formula & symmetry & functional & ε″ (interband, 3 eV) \\
\hline
Sc4Pt5Zn intermetallic & P4/mmm & ML-r²SCAN & 4.9 \\
AlSn10Pd intermetallic & Cmmm & ML-r²SCAN & 13 \\
Y2Ni3AgZn4 intermetallic & P-4m2 & ML-r²SCAN & 9 \\
Ra6In5Bi5As3 & C2/m & ML-r²SCAN+rVV10 & 14 \\
yttrium platinum silicide (YPtSi) & Pnma & ML-r²SCAN & 10 \\
Y3BSn7 & Amm2 & ML-r²SCAN & 17 \\
RuIrSn intermetallic & P-62m & ML-r²SCAN & 17 \\
BaZn3Ag2 intermetallic & C2/m & ML-r²SCAN & 6.4 \\
lithium titanium arsenide (Li2TiAs2) & Aea2 & ML-r²SCAN+rVV10 & 9 \\
ZrHfAl intermetallic & P63/mmc & ML-r²SCAN & 17 \\
MoPtB & Pnma & ML-r²SCAN & 19 \\
Sr2CuPdGa4 intermetallic & Amm2 & ML-r²SCAN & 11 \\